Estimates, from a fitted model

SnAgHoS4 has an ML-estimated band gap energy of 1.6 eV at room temperature.
It is known that In0.75Ga3.25Cu2Se7 has an ML-estimated band gap energy of 1.46 eV.
Worth remembering: tetragonal K1.3Na0.7Zn3SiAs4 [#139] has an ML-estimated bandgap of 1.4 electron volts.
Cu3NbS3.02Se0.98; ML-estimated band gap; 2.42 electron volts